A fitted model's guesses for known or invented materials:

When Fe on Hf's site in HfS2 (space group P63/mmc) (in the growth that favours it most) is calculated with ML-r2SCAN+rVV10 with HSE06 band edges (remark: further charges may be stable), the energy of defect formation with the Fermi level at the gap centre is 1.57 eV.
We ran ML-r2SCAN+rVV10 with HSE06 band edges on Cd vacancy in BeCdTe2 (space group Cm) (in the growth that favours it most) (remark: further charges may be stable) and found that its energy of defect formation with the Fermi level at the gap centre is 0.03 eV.
When a zinc antisite on the bismuth site (Zn_Bi) in Ba₂ZnBiP (space group P2₁/m, No. 11) (in the growth that favours it most) is calculated with ML-r2SCAN+rVV10 with HSE06 band edges (remark: further charges may be stable), the energy of defect formation with the Fermi level at the gap centre is 1.84 eV.
When the sulfur vacancy (V_S) in silicon disulfide (space group R3̄m, No. 166) (in the growth that favours it most) is calculated with ML-r2SCAN+rVV10 with HSE06 band edges (remark: further charges may be stable), the energy of defect formation with the Fermi level at the gap centre is 1.30 eV.
We ran an ML model of the study of a defect (r2SCAN, against HSE06's band edges) on fluorine on the selenium site (F_Se) in Ag₂MgSiSe₃S (space group Cm, No. 8) (remark: further charges may be stable) and found that its defect formation energy (DFE) with EF at the center of the band gap, under defect-favoring growth conditions is 1.67 eV.
When Te vacancy in BaYAuTe3 (space group Cmcm) (in the growth that favours it most) is calculated with ML-r2SCAN with HSE06 band edges (remark: further charges may be stable), the energy of defect formation with the Fermi level at the gap centre is 1.95 eV.
When the zinc vacancy (V_Zn) in ZnInS₂ (space group P3̄m1, No. 164) (in the growth that favours it most) is calculated with ML-r2SCAN+rVV10 with HSE06 band edges (remark: further charges may be stable), the energy of defect formation with the Fermi level at the gap centre is 1.09 eV.
When S on Te's site in Ag2CdSiTe2S2 (space group C2) (in the growth that favours it most) is calculated with ML-r2SCAN+rVV10 with HSE06 band edges (remark: further charges may be stable), the energy of defect formation with the Fermi level at the gap centre is 0.06 eV.
When nitrogen on the oxygen site (N_O) in BaTa₆O₁₆ (space group Amm2, No. 38) is calculated with an ML model of the study of a defect (r2SCAN, against HSE06's band edges) (remark: further charges may be stable), the defect formation energy (DFE) with EF at the center of the band gap, under defect-favoring growth conditions is 2.12 eV.
We ran ML-r2SCAN with HSE06 band edges on N on Se's site in Sc2Se3 (space group Fddd) (in the growth that favours it most) (remark: further charges may be stable) and found that its energy of defect formation with the Fermi level at the gap centre is 1.40 eV.
We ran an ML model of the study of a defect (r2SCAN+rVV10, against HSE06's band edges) on interstitial H in PrSF (space group P4/nmm) (remark: further charges may be stable) and found that its defect formation energy (DFE) with EF at the center of the band gap, under defect-favoring growth conditions is 1.14 eV.
We ran an ML model of the study of a defect (r2SCAN, against HSE06's band edges) on an interstitial hydrogen atom (Hᵢ) in KCuMgTe₂ (space group P3m1, No. 156) (remark: further charges may be stable) and found that its defect formation energy (DFE) with EF at the center of the band gap, under defect-favoring growth conditions is 1.23 eV.